Source of all values: a machine-learned model estimating the named method's output, not calculations or measurements. Some random noise has been added.

When a nearest-neighbor Hf$_\text{Zn}$–O$_\text{i}$ pair in cubic zinc selenide is treated with surrogate HSE06 hybrid DFT, the binding energy (positive if they attract) (between neutral defects) is 4.4 eV.
Surrogate HSE06 hybrid DFT puts the E_bind for neutral defects (energy released on pairing) for the (Cu_i–Br_O) defect complex in rutile (TiO2) at -0.3 eV.
Next is P on As's site next to Re on Al's site in zinc-blende AlAs (F-43m), where surrogate HSE06 hybrid DFT puts the binding energy of the complex for neutral defects (energy cost of separating the pair) at about 0.63 eV.
For a system consisting of the Nb_Sr-C_i associate in tetragonal strontium titanate (I4/mcm), the surrogate HSE06 hybrid DFT complex binding energy for neutral defects (> 0 is attractive) is 4.5 eV.
Here the binding energy for one Co atom adsorbed on the sheet in the first coordination shell of Sb occupying one W site in ML WSe$_2$ (remark: all defects neutral) is given by surrogate HSE06 hybrid DFT as 2.6 eV.
The surrogate HSE06 hybrid DFT prediction for the pairing energy (energy cost of separating the pair) for neutral pair from neutral constituents of a S atom occupying an O lattice site neighboring the vanadium interstitial in monoclinic gallia is -0.5 eV.
Next is an extra Fe atom on the monolayer in the first coordination shell of the vanadium adatom in ML MoS$_2$, where surrogate HSE06 hybrid DFT puts the binding energy (separated minus paired, all defects neutral) at 1.9 eV.
As for a vacancy of P next to Nb on In's site in zinc-blende InP (F-43m), the binding energy E_b for neutral defects (positive = bound) with surrogate HSE06 hybrid DFT comes out at 0.94 eV.
The surrogate HSE06 hybrid DFT value of the complex binding energy (neutral pair from neutral constituents, positive = bound) for a defect pair of vanadium replacing Ga and Re replacing Ga in CuAu-type InGaAs2 (ordered mixed crystal) is 0.3 eV.
The pair binding energy (neutral charge states, negative if unbound) that surrogate HSE06 hybrid DFT assigns to the Be_Te substitutional defect with the Na_Te substitutional defect as its nearest neighbour in ML MoTe$_2$ is about 1.0 eV.
For interstitial Au next to interstitial Mn in 2H-MoS2 (P63/mmc), the pairing energy (positive = bound) for neutral pair from neutral constituents expected from surrogate HSE06 hybrid DFT is about 0.3 eV.
System: a B–Te defect pair ($\mathrm{B_{i}}$–$\mathrm{Te_{O}}$) in alpha-quartz SiO$_{2}$ (No. 154); functional: surrogate HSE06 hybrid DFT; association energy for neutral pair from neutral constituents (energy cost of separating the pair): about -1.5 eV.
The surrogate HSE06 hybrid DFT functional places the E_b (neutral pair from neutral constituents, energy cost of separating the pair) for a pair made of a Ge-for-Ce substitution and a Hf-for-Ce substitution in ceria (CeO₂) at about 0.8 eV.
Based on surrogate HSE06 hybrid DFT, the binding energy for neutral defects (isolated defects minus complex) for the silver-zinc pair (Ag_i–Zn_i) in GaSb is estimated at 0.7 eV.
Question: For a N<sub>O</sub>-Fe<sub>i</sub> pair in monoclinic zirconia (P2<sub>1</sub>/c, #14), what is the E<sub>bind</sub> (positive = bound) for neutral pair from neutral constituents in surrogate HSE06 hybrid DFT? Answer: 3.7 eV.
The surrogate HSE06 hybrid DFT value of the E_bind (neutral pair from neutral constituents, energy released on pairing) for the (S(i) + P(O)) complex in rutile tin dioxide (P4_2/mnm, #136) is about 3.2 eV.
Surrogate HSE06 hybrid DFT | a Mn–Co defect pair (Mn_Ga–Coᵢ) in CuAu-I ordered InGaAs₂ (P4̄m2, compositionally ordered alloy) | binding energy (positive if they attract) (between neutral defects) | about 1.3 eV
